Estimates, from a fitted model

Columns: ML-estimated volume per atom V₀ [Å³]; ML-estimated melting temperature [K]
CrNi₁.₆Co₀.₄ | 11.40 1600
Br11 C3 Rb1 V1 | 29.9 470
F7 Lu1 Sn1 | 14.52 1200
Br1 H7 O2 Tl7 | 18.91 490
Bi2 O9 V2 | 13.70 1200
LaH₁₀C₂Cl₃O₃ | 12.20 510
Al10 Br2 Cu1 H8 N2 (space group Cmmm) | 14.11 890
Cl1 H7 N2 O1 Re7 | 10.92 1200
Ba1 Bi6 N4 O20 | 14.51 910
Br1 Cl2 Eu1 O8 | 15.45 570
LaSI | 32.1 1500
K2CoCuS6N6 | 19.40 630
Ge2 La6 O16 Sr3 (space group P1̄) | 15.56 2100
Pt3 W1 | 14.91 2100
H8 Na3 O24 S4 V5 | 10.59 870
H2 Li1 N2 O9 V1 | 10.97 490